{"formula": "SnHf2", "sg": "P-62m, #189", "xc": "ML-HSE06", "estimated electronic band gap [eV]": 0.00}
{"formula": "Sn5La", "sg": "P6/mmm, #191", "xc": "ML-PBEsol+SOC", "bulk resistivity at room temperature [uOhm cm]": 30.3}